These calculated values have been blurred a little, so none is exact

polar orthorhombic HfO2 (space group Pca21), Sr atom occupying a Hf lattice site next to H in an interstitial position by approximate HSE06 => transition level above valence band (-1/-3) 3.85 eV
4H-SiC (space group P63mc), B on C's site next to Ge on Si's site by approximate HSE06 => binding energy (positive if they attract) (B_C(+1) + Ge_Si(0) → B_C–Ge_Si(+1)) 0.07 eV
α-quartz SiO2 (space group P3221), C on O's site next to Sn on Si's site by approximate HSE06 (remark: C_O–Sn_Si(-2) has rearranged away from the named sites) => binding energy (positive if they attract) (C_O(-2) + Sn_Si(0) → C_O–Sn_Si(-2)) 1.04 eV
GeO2 (space group P42/mnm), Sb migration by the interstitial mechanism, rutile, charge +3 by approximate HSE06 => migration barrier (in all three dimensions) 2.83 eV